A fitted model's guesses for materials that may not exist (not first-principles results):

crystal  space group  functional  remark  result
SrNi2PbO4  Imma  ML-hybrid DFT (HSE06)  -  ΔHf -1.46 eV per atom
Rh(001) on Na2O(110) (antifluorite structure)  -  ML-r2SCAN+rVV10 with HSE06 band edges  -  Ec − EF at the interface 0.97 eV
monoclinic strontium barium rhodium oxide Sr₃BaRhO₆  P2/c, No. 13  ML-PBEsol+U  -  total (electronic + ionic) dielectric constant 18.1
amorphous In₂O₃-SnO₂-P₂O₅ (38.7 mol% SnO₂ and 18.5 mol% P₂O₅, balance In₂O₃)  -  ML-r2SCAN+rVV10  a learned potential made the glass  density 5.79 g/cm^3